Estimated by a model fitted to DFT

C in Fd-3m, K at an interstitial site with the H_i defect as its nearest neighbour
functional: ML-HSE06
remark: shallow levels aren't counted
+2/+1 ionization level above the VBM: 0.53 eV

monoclinic HfO2, Sc on Hf's site next to Si on Hf's site
functional: estimated HSE06
binding energy (attraction positive) for Sc_Hf(0) + Si_Hf(+1) → Sc_Hf–Si_Hf(+1): 0.48 eV

4H-SiC, Cl on Si's site next to Ga on Si's site
functional: ML-estimated HSE06
remark: shallow levels aren't counted
ε(0/-1) referenced to the valence band edge: 2.58 eV

diamond cubic Si, complex of substitutional B on the Si site and the Ag_Si substitutional defect at nearest-neighbour separation
functional: ML-HSE06
remark: shallow levels aren't counted
transition level above valence band (+1/0): 0.08 eV

β-Ga2O3 in C2/m, one Be atom in place of a host Ga atom paired with Ni on the Ga sublattice at nearest-neighbour distance
functional: ML-estimated HSE06
neutral complex dissociation energy: 0.55 eV

monoclinic ZrO2, N atom at an interstitial site beside a C atom occupying a Zr site
functional: ML-estimated HSE06
E_B (neutral): 1.78 eV

wurtzite GaN, Cl_N-P_N complex
functional: surrogate HSE06
binding energy associated with Cl_N(+2) + P_N(0) → Cl_N–P_N(+2): -0.01 eV

HfZrO4 in Pc, Mg_Zr substitutional defect in the first coordination shell of Li at a site normally held by Hf, an ordered alloy
functional: ML-HSE06
remark: shallow levels aren't counted
location of ε(-2/-3) above the valence band edge: 1.69 eV